Surrogate-model predictions

ML-predicted r2SCAN+rVV10 predicts that Pr(0001) covered by Cr(100) has a work of separation per unit area of 2.31 J m⁻².

ML-predicted r2SCAN+rVV10 predicts that CsAu(100) covered by PdCu3(100) (remark: this method failed a lab check: work of separation) has a work of separation per unit area of 1.46 J m⁻².

ML-predicted r2SCAN+rVV10 gives KErTe2(10-14) covered by ZrW2(110) (remark: this method failed a lab check: work of separation) a work of separation per unit area of 1.74 J m⁻².

ML-predicted r2SCAN+rVV10 gives YCuS2(101) covered by BaMoO4(112) a work of separation per unit area of 0.6 J m⁻².

ML-predicted r2SCAN+rVV10 predicts that ZrTe(10-10) covered by Cd(10-10) has a work of separation per unit area of 0.61 J m⁻².

ML-predicted r2SCAN+rVV10 gives FeGa3(101) covered by AlSb(110) a work of separation per unit area of 1.83 J m⁻².

ML-predicted r2SCAN+rVV10 predicts that FeSn(20-21) covered by NiGe(001) has a work of separation per unit area of 2.07 J m⁻².

ML-predicted r2SCAN+rVV10 gives LaSF(001) covered by Ba2ZrO4(001) a work of separation per unit area of 0.67 J m⁻².

ML-predicted r2SCAN+rVV10 predicts that Ti2Se(100) covered by TmAu(110) has a work of separation per unit area of 2.65 J m⁻².

ML-predicted r2SCAN+rVV10 predicts that MoO3(100) covered by Tm2O2S(0001) has a work of separation per unit area of 0.36 J m⁻².

ML-predicted r2SCAN+rVV10 gives HfH2(101) covered by Zr2InN(10-10) a work of separation per unit area of 1.36 J m⁻².

ML-predicted r2SCAN+rVV10 gives In(101) covered by V3B2(110) a work of separation per unit area of 3.01 J m⁻².

ML-predicted r2SCAN+rVV10 gives LaRh2(111) covered by IrGe4(0001) a work of separation per unit area of 3.27 J m⁻².

ML-predicted r2SCAN+rVV10 predicts that N-terminated Ti3AlN(001) with a Nb(110) overlayer (remark: this method has passed no lab check, and failed one on pairs that react) has an interface separation energy of 3.58 J m⁻².

ML-predicted r2SCAN+rVV10 gives Rh2P(110) covered by HfW2(100) a work of separation per unit area of 4.64 J m⁻².

ML-predicted r2SCAN+rVV10 gives P21/m TiS3(001) on Pbam Pb3O4(100) a work of separation per unit area of 0.29 J m⁻².

ML-predicted r2SCAN+rVV10 gives RbLaSe2(11-20) covered by YPt2(110) (remark: this method failed a lab check: work of separation) a work of separation per unit area of 1.14 J m⁻².

ML-predicted r2SCAN+rVV10 predicts that Tc(10-11) covered by Cr5B3(112) has a work of separation per unit area of 5.77 J m⁻².

ML-predicted r2SCAN+rVV10 predicts that tetragonal MoO2(101) covered by YCu5(0001) has a work of separation per unit area of 2.62 J m⁻².

ML-predicted r2SCAN+rVV10 predicts that Te2SO7(110) covered by TaSb2(10-1) (remark: this method failed a lab check: work of separation) has a work of separation per unit area of 0.44 J m⁻².

ML-predicted r2SCAN+rVV10 gives Pm-3m NbRh3(110) on Im-3m Mo(110) a work of separation per unit area of 5.04 J m⁻².

ML-predicted r2SCAN+rVV10 gives PbSb2O6(10-12) covered by c-BN(110) a work of separation per unit area of 1.41 J m⁻².

ML-predicted r2SCAN+rVV10 predicts that P63mc MoN(11-20) on R-3 CaPtF6(01-12) (remark: this method failed a lab check: work of separation) has a work of separation per unit area of 2.35 J m⁻².

ML-predicted r2SCAN+rVV10 predicts that Sm2O2Se(01-11) covered by Ge(100) has a work of separation per unit area of 0.86 J m⁻².

ML-predicted r2SCAN+rVV10 gives W2B(211) covered by Cr(110) a work of separation per unit area of 4.83 J m⁻².

ML-predicted r2SCAN+rVV10 gives NaMgF3(001) covered by AuSn(0001) (remark: this method failed a lab check: work of separation) a work of separation per unit area of 0.29 J m⁻².

ML-predicted r2SCAN+rVV10 gives P21/m TiS3(001) on Pnna GeAsSe(001) a work of separation per unit area of 0.27 J m⁻².

ML-predicted r2SCAN+rVV10 predicts that YN(100) covered by Ru(10-11) (remark: this method failed a lab check: work of separation) has a work of separation per unit area of 2.11 J m⁻².

ML-predicted r2SCAN+rVV10 predicts that GaP(111)A covered by GaAs(111)B has a work of separation per unit area of 2.57 J m⁻².

ML-predicted r2SCAN+rVV10 gives PtGe2(110) covered by Nb3Pt(110) a work of separation per unit area of 3.6 J m⁻².

ML-predicted r2SCAN+rVV10 gives TiSi2(001) (Cmcm) covered by Ir2P(111) a work of separation per unit area of 3.94 J m⁻².

ML-predicted r2SCAN+rVV10 predicts that SiS2(010) covered by cubic TaN(100) (remark: this method failed a lab check: work of separation) has a work of separation per unit area of 0.51 J m⁻².